Properties predicted by machine learning for possibly hypothetical materials (not calculations):

Ni(111) in contact with CrB-type NbB(010) by ML-r2SCAN+rVV10 -> separation between the metal and substrate slabs 2.1 angstrom
Cu3Zn3Si (#12) by ML-DFT (r2SCAN) -> spectral reflectance R(λ) at 450 nm 64 %
cubic ZrO2(111) on top of trigonal CaO2H2(0001) by ML-r2SCAN+rVV10 -> interface dipole potential step ΔV 1.0 eV
PdCa3B2 (#62) by ML-hybrid DFT (HSE06) -> estimated Eg (with SOC) 0.0 eV
Cu5Sc4Sr (#123) by ML-DFT (r2SCAN) (remark: probably metallic, and in good metals electrons carry most of the heat) -> theoretical minimum κL 0.80 W/m-K
Ga5Ag6Sb (#71) by ML-DFT (r2SCAN) -> lowest plasmon excitation energy 11 eV
Mn4Co4AgIrRh2 (P-4m2) by ML-DFT (r2SCAN) -> μ0M 1.57 T
Ga3ZnCr2 (#99) by ML-DFT (r2SCAN) -> imaginary dielectric function ε2 (interband only) at 2 eV 28